Learned estimates of DFT results:

Q: What does an ML model of a dielectric-dependent hybrid + spin-orbit coupling give for the BiScO3/SrHfO3 heterojunction, coherently strained to (001)-oriented LaAlO3 (remark: this method failed a lab check)?
A: The conduction band offset (SrHfO3 relative to BiScO3) is 1.33 eV.

Task: estimate the ML-r2SCAN+rVV10 with HSE06 band edges result for a film of Bi(0001) on Sb2S3(100) (remark: this method failed a lab check).
Answer: barrier height ΦBn 0.29 eV